Properties predicted by machine learning for known or invented materials:

[ML-r²SCAN with HSE06 band edges] Tl/α-Ga2O3 (0001) Schottky junction (remark: this method failed a lab check): electron Schottky barrier = 1.49 eV
[ML-r²SCAN+rVV10] tetragonal ordered Sr0.5Ca0.5YF5 (space group I4/mmm), (101) surface: surface energy = 0.74 J m⁻²
[ML-r²SCAN+U] Mg3Te2O7 (space group Cmc21): compression modulus = 80 GPa
[ML-r2SCAN] orthorhombic Ti2Ni3Si3 (titanium nickel silicide) (space group Ibam): formation energy = -0.72 eV per atom
[ML-r2SCAN] tetragonal YAu4As2 (yttrium gold arsenide) (space group I4/mmm), (211) surface: work function Φ = 4.56 eV
[ML-r2SCAN] Bi14.4Al12.5Zr11O62.2 glass (remark: a learned potential made the glass): static dielectric constant ε_0 = 19.9
[ML-r²SCAN+rVV10] Zr2GeO6 (space group P21/c), (31-1) surface: VBM depth below vacuum = 7.22 eV
[ML-r2SCAN] amorphous Mo57Zr32Hf11 (remark: a learned potential made the glass): energy of formation from the elements = 0.17 eV per atom
[ML-r²SCAN+rVV10] Ba(110) on TiSi2(111) (C49 structure) (remark: this method failed a lab check): W_sep = 1.77 J m⁻²
[ML-r²SCAN+rVV10] tetragonal MgF2 (100)/monoclinic Ta2O5 (100) interface (remark: this method failed a lab check): W_sep = 1.25 J m⁻²
[ML-r2SCAN] trigonal Sr4Ag3Ge8Au6 (space group P3m1): compression modulus = 74 GPa
[ML-r²SCAN+rVV10] orthorhombic Ra3GaSb3 (radium gallium antimonide) (space group Cmce): effective mass of holes = 0.64 m_0